{"formula": "Rh2Ba6AsBr3", "sg": "C2/m, No. 12", "xc": "ML-r²SCAN+rVV10 shifted to the HSE06 gap", "direct absorption coefficient at 589 nm [per μm]": 25.9}
{"formula": "In2HgTe4", "sg": "P2_12_12_1, No. 19", "xc": "ML-r²SCAN+rVV10 shifted to the HSE06 gap", "direct absorption coefficient at 589 nm [per μm]": 9.0}
{"formula": "Ti2Au3LiO6", "sg": "P1, No. 1", "xc": "ML-r²SCAN shifted to the HSE06 gap", "direct absorption coefficient at 589 nm [per μm]": 0.8}
{"formula": "F5H6OSe", "sg": "P21/c", "xc": "ML-r²SCAN+rVV10 shifted to the HSE06 gap", "direct absorption coefficient at 589 nm [per μm]": 0.0}
{"formula": "Na5AlS4", "sg": "Pbca", "xc": "ML-r²SCAN shifted to the HSE06 gap", "direct absorption coefficient at 589 nm [per μm]": 0.0}
{"formula": "HfAg2S3", "sg": "P2_1/m, No. 11", "xc": "ML-r²SCAN+rVV10 shifted to the HSE06 gap", "direct absorption coefficient at 589 nm [per μm]": 1.1}
{"formula": "KLi2Sb", "sg": "Pmmn", "xc": "ML-r²SCAN+rVV10 shifted to the HSE06 gap", "direct absorption coefficient at 589 nm [per μm]": 1.3}
{"formula": "PbSeCl", "sg": "P3121", "xc": "ML-r²SCAN+rVV10 shifted to the HSE06 gap", "direct absorption coefficient at 589 nm [per μm]": 1.3}
{"formula": "LaGaTe3", "sg": "Ama2", "xc": "ML-r²SCAN+rVV10 shifted to the HSE06 gap", "direct absorption coefficient at 589 nm [per μm]": 6.5}
{"formula": "MoHgRbF7", "sg": "Cmcm, No. 63", "xc": "ML-r²SCAN+U shifted to the HSE06 gap", "direct absorption coefficient at 589 nm [per μm]": 0.0}
{"formula": "Ta2Ag3Rb3S8", "sg": "C2/c, No. 15", "xc": "ML-r²SCAN+rVV10 shifted to the HSE06 gap", "direct absorption coefficient at 589 nm [per μm]": 0.0}
{"formula": "SrMn5O9", "sg": "P1", "xc": "ML-r²SCAN+rVV10 shifted to the HSE06 gap", "direct absorption coefficient at 589 nm [per μm]": 10.1}
{"formula": "C12Li8AgN3O5", "sg": "P-1, No. 2", "xc": "ML-r²SCAN+rVV10 shifted to the HSE06 gap", "direct absorption coefficient at 589 nm [per μm]": 0.0}
{"formula": "C6H20TiMnO16", "sg": "P-1, No. 2", "xc": "ML-r²SCAN+U+rVV10 shifted to the HSE06 gap", "direct absorption coefficient at 589 nm [per μm]": 0.0}
{"formula": "Sc5Si4AgTeSe11", "sg": "P2_1, No. 4", "xc": "ML-r²SCAN+rVV10 shifted to the HSE06 gap", "direct absorption coefficient at 589 nm [per μm]": 5.6}
{"formula": "V2AlLi3O8", "sg": "P-3m1, No. 164", "xc": "ML-r²SCAN shifted to the HSE06 gap", "direct absorption coefficient at 589 nm [per μm]": 0.0}
{"formula": "TlInAl2I8", "sg": "R-3", "xc": "ML-r²SCAN+rVV10 shifted to the HSE06 gap", "direct absorption coefficient at 589 nm [per μm]": 0.0}
{"formula": "ThLi2Br8", "sg": "C2/m, No. 12", "xc": "ML-r²SCAN+rVV10 shifted to the HSE06 gap", "direct absorption coefficient at 589 nm [per μm]": 0.0}
{"formula": "C17H16N4S", "sg": "P-1, No. 2", "xc": "ML-r²SCAN+rVV10 shifted to the HSE06 gap", "direct absorption coefficient at 589 nm [per μm]": 0.0}
{"formula": "HfGaNaCl6", "sg": "C2/m, No. 12", "xc": "ML-r²SCAN+rVV10 shifted to the HSE06 gap", "direct absorption coefficient at 589 nm [per μm]": 0.0}
{"formula": "HgCP2O8", "sg": "C2/m, No. 12", "xc": "ML-r²SCAN shifted to the HSE06 gap", "direct absorption coefficient at 589 nm [per μm]": 0.0}
{"formula": "C17H21ClO", "sg": "P2_1, No. 4", "xc": "ML-r²SCAN+rVV10 shifted to the HSE06 gap", "direct absorption coefficient at 589 nm [per μm]": 0.0}
{"formula": "Y4Na4Ba4S3O9", "sg": "C2/m, No. 12", "xc": "ML-r²SCAN+rVV10 shifted to the HSE06 gap", "direct absorption coefficient at 589 nm [per μm]": 0.0}
{"formula": "CdCa2P2", "sg": "Cmc2_1, No. 36", "xc": "ML-r²SCAN+rVV10 shifted to the HSE06 gap", "direct absorption coefficient at 589 nm [per μm]": 0.6}